Calculated results with some random noise added

formula; space group; case; theory; remark; result
Au; Fm-3m; Si migration by the vacancy mechanism, fcc, on Au's site, paired with a vacancy of Au; approximate DFT-r2SCAN; -; barrier to long-range migration in three dimensions 0.38 eV
BeO; P63mc; Cu migration by the interstitial mechanism, wurtzite, charge 0, unpaired electrons: 1; approximate DFT-HSE06; -; migration barrier within the (0 0 1) plane 0.98 eV
zinc-blende ZnS; -; interstitial zirconium diffusion, doubly positive; approximate DFT-r2SCAN; -; barrier to long-range migration in three dimensions 0.8 eV
GeO2; P3121; La migration by the interstitial mechanism, α-quartz, charge +3; approximate DFT-r2SCAN; -; migration energy along [0 0 1] 1.18 eV
zinc-blende boron arsenide; -; interstitial germanium diffusion, doubly positive; approximate DFT-r2SCAN; In r2SCAN a form with the displaced host atom further from the guest, or the host further rearranged, lies up to 0.7 eV below the lowest compact form; barrier to long-range migration in three dimensions 1.49 eV
Si3N4; P63/m; Br migration by the interstitial mechanism, β-phase, charge -1; approximate DFT-r2SCAN; -; migration energy along [0 0 1] 0.03 eV
diamond-cubic germanium; -; interstitial platinum diffusion, net charge 0; approximate DFT-HSE06; -; barrier to long-range migration in three dimensions 0.5 eV
zinc-blende boron nitride; -; interstitial carbon diffusion, doubly positive; approximate DFT-r2SCAN; -; barrier to long-range migration in three dimensions 1.77 eV
InGaZnO4; P2/m; Ta migration by the interstitial mechanism, ordered crystalline, charge +5; approximate DFT-r2SCAN; "The r2SCAN search in the smaller supercell gave a path whose top lies 0.4 eV above this path's highest saddle in that same cell; In r2SCAN a form with the displaced host atom further from the guest, or the host further rearranged, lies up to 1.2 eV below the lowest compact form"; migration energy along [0 1 0] 1.92 eV
rock-salt zirconium nitride; -; diffusion of nitrogen-site sulfur via nitrogen vacancies; approximate DFT-r2SCAN; -; barrier to long-range migration in three dimensions 4.3 eV
zinc-blende gallium antimonide; -; diffusion of gallium-site hafnium via gallium vacancies, doubly negative; approximate DFT-r2SCAN; At the lowest form or the saddle a carrier is only weakly bound, and spreads over much of the supercell; barrier to long-range migration in three dimensions 1.74 eV
monoclinic zirconia; -; interstitial hafnium diffusion, net charge +4; approximate DFT-r2SCAN; -; migration energy along [1 0 0] 2.12 eV
bulk 2H-tungsten disulfide; -; interstitial ruthenium diffusion, net charge 0, unpaired electrons: 2; approximate DFT-HSE06; -; migration barrier within the (0 0 1) plane 0.87 eV
AlAs; F-43m; P migration by the interstitial mechanism, zinc-blende, charge -1; approximate DFT-r2SCAN; -; barrier to long-range migration in three dimensions 1.42 eV
zircon-type ZrSiO4; -; interstitial ruthenium diffusion, singly positive, unpaired electrons: 1; approximate DFT-r2SCAN; "If the spin changes on the way, to 3 unpaired electrons, the barrier in r2SCAN could be as low as 1.00 eV; If the spin changes on the way, to 3 unpaired electrons, the barrier in HSE06 could be as low as 1.02 eV"; energy barrier for migration in at least the [0 0 1] direction 0.96 eV
Y2O3; Ia-3; Mo migration by the interstitial mechanism, bixbyite, charge +2, unpaired electrons: 2; approximate DFT-r2SCAN; "If the spin changes on the way, to 4 unpaired electrons, the barrier in r2SCAN could be as low as 2.21 eV; If the spin changes on the way, to 4 unpaired electrons, the barrier in HSE06 could be as low as 2.28 eV"; barrier to long-range migration in three dimensions 2.37 eV
fcc silver; -; interstitial oxygen diffusion; approximate DFT-r2SCAN; -; barrier to long-range migration in three dimensions 0.58 eV
diamond-cubic silicon; -; interstitial aluminum diffusion, singly positive; approximate DFT-HSE06; -; energy barrier for migration in at least the [1 0 -1] direction 1.43 eV
wurtzite aluminum nitride; -; interstitial hydrogen diffusion, singly negative; approximate DFT-HSE06; -; migration energy along [0 0 1] 2.08 eV
zinc-blende gallium phosphide; -; diffusion of phosphorus-site arsenic via phosphorus vacancies, singly negative; approximate DFT-r2SCAN; -; barrier to long-range migration in three dimensions 2.57 eV
3C-silicon carbide; -; interstitial ruthenium diffusion, doubly positive; approximate DFT-r2SCAN; -; barrier to long-range migration in three dimensions 2.83 eV